Surrogate-model predictions for real and hypothetical materials (not calculations):

With ML-r2SCAN, we obtain for Sn5Ni3Y2 [Cmc2_1, No. 36] an electrical resistivity at 300 K of 44 μΩ-cm.
Calculations on NbPt [P4/mmm] with ML-PBEsol + SOC yield an electrical resistivity at 300 K of 10 μΩ-cm.
With ML-PBEsol, we obtain for Zr4YN2 [R-3m, No. 166] an electrical resistivity at 300 K of 64 μΩ-cm.
With ML-PBEsol, we obtain for Zr2N [Pbam, No. 55] an electrical resistivity at 300 K of 56 μΩ-cm.